Machine-learning estimates, not calculations

| Crystal | Method | Remark | Ideal work of separation [J/m2] |
|---|---|---|---|
| cubic RhSi (111) deposited on rhombohedral RbLaO2 (0001) | estimated r²SCAN+rVV10 | this method failed a lab check: work of separation | 0.61 |
| cubic Co2MnSi (110) deposited on cubic Ge (110) | estimated r²SCAN+rVV10 | this method failed a lab check: work of separation | 3.02 |